## Ca2Ir2Al (space group Immm, #71)
ML-r2SCAN results
colour CIELAB (L*): 73.2